Estimates, from a fitted model

Table. ML-estimated band-gap energy [electron volts].
SrLa6EuTi2O15: 2.96
KYbSe1.92S0.08 (R-3m, No. 166): 1.99
NbF4.25H0.75: 2.48
Cd4GeS6Co0.0015Ni0.0035: 2.50
EuNb2S6: 1.16
Li3Ca0.7Co0.3MnN3: 1.22
SmZn2.7Mg0.3P3: 0.79
RbCd4B5Te12: 1.72
La2V2IS9: 1.56
V2S0.75O4.25: 1.22
LiCoP3O9: 4.40
Fe0.97V0.03NaSe2: 0.86
GaNiAs0.95P0.05O5: 3.92
GeSb2S4: 1.60
Cs0.8Tl0.2Fe2S3: 0.83
La3ON0.75P0.25Te2: 1.40